Estimates, from a fitted model

Columns: ML-estimated formation energy [eV/atom]; ML-estimated thermal conductivity κ [W/(m K)]
MgRu6S13 | -0.65, 7.3
Ca2Tl2O5 | -1.94, 2.6
VSO4 | -1.87, 3.9
Tl2WHg2Cl8 | -1.00, 0.38
Y5Sn24 | -0.38, 23
NaMgCl3 | -2.18, 1.7
Mg5Ge3 | -0.32, 4.6
La2Sn17 | -0.31, 18
Zn2CdC3O9 | -1.64, 2.5
Ba3S2O9 | -2.67, 2.2
cubic NiPd7 (Fm-3m, #225) | -0.02, 70
MgICl3 | -1.29, 1.0
Y5P3 | -1.45, 4.8
NdTa2Ag3O8 | -2.30, 0.9
MnMoSe4 | -0.60, 5.1
La3Ag4 | -0.29, 7.9
Al2SiPt | -0.65, 24
LaB3H12 | -0.25, 3.5
Zr4Ge | -0.54, 13
AgC3F4 | -0.99, 1.2
RuO | -0.73, 37
La3Si5 | -0.75, 13
Eu2MgO4 | -3.29, 5.2
CaScCl5 | -2.51, 1.8